# Learned estimates of DFT results for real and hypothetical materials

When a (112)-oriented surface of tetragonal ThIr2Ge2 [P4/nmm, No. 129] is calculated with ML-DFT-r2SCAN, the surface energy is 1.4 J/m^2.

We ran ML-DFT-r2SCAN on monoclinic Ca3Al2N4 [C2/m, No. 12] and found that its electronic part of the relative permittivity at the r²SCAN level is 5.1.

We ran ML-DFT-r2SCAN on cubic TaSc6Ir [Fm-3m, No. 225] and found that its bulk modulus K is 83 GPa.

When Pbca PdSe2(001) on P3221 SiO2(01-11), fit 3 is calculated with ML-r2SCAN+rVV10 with HSE06 band edges, the VBO (PdSe2 relative to SiO2) is 3.9 eV.

When HfGa2 deposited on germanium(111) is calculated with ML-DFT-r2SCAN, the interface energy is 0.8 J/m^2.

We ran ML-DFT-r2SCAN on rhombohedral Zr2ZnAl4 [R-3m, No. 166] and found that its elastic shear modulus is 82 GPa.

When tetragonal Ba3Ca3ZnNi9Ge6 [P4mm, No. 99] is calculated with ML-r2SCAN+rVV10, the formation energy is -0.4 eV/atom.

We ran ML-DFT-r2SCAN on monoclinic Mg8Si7SnN16 [P2, No. 3] (temperature: 300) and found that its directionally averaged lattice thermal conductivity κl at 300 K for a monoisotopic composition (Peierls–Boltzmann equation, r2SCAN) is 41 W/m-K.

We ran ML-r2SCAN+rVV10 with HSE06 band edges on germanium(110) (Fd-3m) with a zinc oxide (11-20) (P6_3mc) overlayer and found that its VBO (ZnO relative to Ge) is -2.5 eV.

When tetragonal Y9As5O5 [P4/n, No. 85] is calculated with ML-DFT-r2SCAN, the ωp is 2.3 eV.

We ran ML-r2SCAN+rVV10 on a stack of two ZrFeS3 monolayers (remark: this method failed a lab check) and found that its work of separation is 0.32 J/m^2.

When Hf2Cu deposited on silicon(111), with interfacial In is calculated with ML-r2SCAN with HSE06 band edges (remark: this method failed a lab check), the n-type Schottky barrier height is 0.4 eV.

When amorphous As49Te43S8 is calculated with ML-r2SCAN+D3 (remark: a learned potential made the glass), the ΔEf is 0.1 eV/atom.

We ran ML-DFT-r2SCAN on monoclinic VAsO4 [P2_1/c, No. 14] and found that its formation energy is -1.9 eV/atom.

We ran ML-r2SCAN, quasi-harmonic to first order on chalcopyrite MgSnP2 and found that its mean linear thermal expansion coefficient at 300 K from r2SCAN is 4 10⁻⁶/K.

When a Zn0.0625Cd0.5625Mg0.375Te/Zn0.25Cd0.4375Mg0.3125Te heterostructure, (001) orientation, at the in-plane lattice constant of CdTe is calculated with ML-HSE06 + spin-orbit coupling (remark: this method failed a lab check), the VBO (Zn0.0625Cd0.5625Mg0.375Te relative to Zn0.25Cd0.4375Mg0.3125Te) is -0.1 eV.